# Neural-network predictions for materials that may not exist (not simulated directly)

| formula | symmetry | method | electron DOS effective mass [m0] |
|---|---|---|---|
| Na2Bi2HfTi2O10 | No. 14 | ML-r²SCAN | 2.19 |
| MgGa2HfO6 | No. 15 | ML-r²SCAN | 0.39 |
| Al4In4As7P | No. 147 | ML-r²SCAN | 0.111 |
| Ca3Zr3O8(OH)2 | No. 2 | ML-r²SCAN | 3.1 |
| KRaAmTeO6 | No. 216 | ML-r²SCAN | 3.0 |
| Cs2AgAlCl6 | Fm-3m | ML-r²SCAN+U+rVV10 | 0.33 |
| Ba3Sb2Se7 | No. 15 | ML-r²SCAN+rVV10 | 2.13 |
| Rb3Na3Sr4Pa2Se12 | No. 19 | ML-r²SCAN+rVV10 | 20.2 |
| BaPdTeO6 | No. 163 | ML-r²SCAN | 7.7 |
| Mg2As3O8 | No. 12 | ML-r²SCAN+U | 2.9 |
| HoTaHg4S2O6 | Pmm2 | ML-r²SCAN | 0.42 |
| Li2ZnGeTe4 | No. 82 | ML-r²SCAN+rVV10 | 0.93 |
| HgCdI4 | P-4m2 | ML-r²SCAN+rVV10 | 0.29 |
| KF2Cl | No. 12 | ML-r²SCAN+U+rVV10 | 3.4 |
| FeScTaO5 | No. 4 | ML-r²SCAN+U | 5.5 |
| CuNi(CO)4 | Cmcm | ML-r²SCAN+rVV10 | 11.6 |
| V12H21C13N5O15 | No. 19 | ML-r²SCAN+rVV10 | 8.5 |
| MgHfF6 | No. 148 | ML-r²SCAN | 8.6 |
| Na14Cu7AgBrCl21 | No. 6 | ML-r²SCAN | 0.44 |
| UCr2O6 | No. 12 | ML-r²SCAN+U | 13.3 |
| NaMnBr3 | R-3 | ML-r²SCAN+U+rVV10 | 10.2 |
| MgSrZrSiO6 | F-43m | ML-r²SCAN | 2.19 |
| thallium(III) fluoride | No. 166 | ML-r²SCAN | 0.38 |
| LiCaAlAg2WF12 | Pmmm | ML-r²SCAN | 5.5 |